Predictions of a model fitted to DFT for materials that may not exist (not simulated directly)

Within ML-r²SCAN with HSE06's shift, amorphous Zr16Se68Te16 (remark: a learned potential made the glass; this method failed a lab check) is found to have a predicted Eg (Tauc) of 1.2 eV.